Please note that all values here are machine-learned estimates of the indicated method's results, not actual calculations or measurements. Some random noise has been added.

Our surrogate r2SCAN+rVV10 estimate of the relaxed work of separation (impurity left on the energetically preferred surface) for the Bi(0001)/polar orthorhombic hafnia-type HfO2(110) interface after the addition of a sheet density of 9.6e14 C atoms per cm² (remark: this method failed a lab check: a work of adhesion's change between two substrates) is about 0.4 J/m².
Note that the surrogate r2SCAN+rVV10 relaxed work of separation for an interface holding 3/4 ML of B between Os(0001) and ReB2(11-20) (rhenium diboride structure) (remark: this method has passed no lab check, and failed one on pairs that react) is 5.05 J/m².
Our surrogate r2SCAN estimate of the work of separation for the Ba(110)/Ta2Si(112) (CuAl2 structure) stack with B at 8.4 atoms per nm² between the layers (remark: not checked against measurements) is 1.98 J/m2.
For the relaxed separation work (lower of the values for leaving the impurity on the film or on the substrate) of Nb(110) on TiO2-ended BaTiO3(001) (cubic perovskite structure) with B at 5.3 atoms per nm² where the two meet (remark: this method failed a lab check: a work of adhesion's change between two substrates), surrogate r2SCAN+rVV10 yields 3.0 J/m2.
Surrogate r2SCAN+rVV10 | Ni(001) on O-ended delafossite-type PtCoO2(0001) with N at a dose of 7.3e14 cm^-2 trapped beneath the film (remark: this method has passed no lab check, and failed one on pairs that react) | film-substrate work of separation (including relaxation, with the impurity remaining on the surface where it is more stable) | about 2.8 J/m²
With the surrogate r2SCAN functional, the relaxed work of adhesion for Cr(110) in contact with sinoite-type Si2N2O(010) across an interface containing 1/3 ML of P (remark: not checked against measurements) works out to about 0.82 J/m2.
Our surrogate r2SCAN estimate of the work of separation (relaxed separated slabs minus the joined interface, per unit area, with the impurity on its preferred side) for the Al3Sc(111)/rutile-type MgF2(110) boundary decorated with H at 10.1 atoms per nm² (remark: not checked against measurements) is 0.2 J/m2.
Surrogate r2SCAN predicts the work of adhesion (energy per area to part the interface into relaxed surfaces, leaving the impurity where the energy is lower) for Sn(100) on antifluorite-type Li2O(111) with 5.1 P atoms per square nanometre between them (remark: not checked against measurements) to be about 0.5 J/m².
When an interface holding a sheet density of 1.3e15 B atoms per cm² between Ag(001) and B-type pentoxide-type Nb2O5(111) (remark: this method failed a lab check: a work of adhesion's change between two substrates) is treated with surrogate r2SCAN+rVV10, the relaxed separation work (lower of the values for leaving the impurity on the film or on the substrate) is about 1.2 J/m2.
Note on WSi2(001) (molybdenum disilicide structure) covered first with 3.6e14 atoms/cm² of Cl and then with In(101) (remark: this method has passed no lab check, and failed one on pairs that react): film-substrate work of separation (including relaxation, with the impurity remaining on the surface where it is more stable) with surrogate r2SCAN+rVV10 is 1.2 J/m².
Based on surrogate r2SCAN, the relaxed work of separation for Co(0001) in contact with Ti-ended PbTiO3(100) (tetragonal perovskite structure) across an interface containing 9.2e14 Si atoms per square centimetre (remark: not checked against measurements) is estimated at 1.6 J/m2.
Our surrogate r2SCAN+rVV10 estimate of the relaxed adhesion energy (work per area to split the interface, minimized over which surface keeps the impurity) for an overlayer of Mo(110) on V-ended SrVO3(001) (cubic perovskite structure) with Cr at 5.7 atoms per nm² at the buried interface (remark: this method has passed no lab check, and failed one on pairs that react) is 3.4 J/m2.
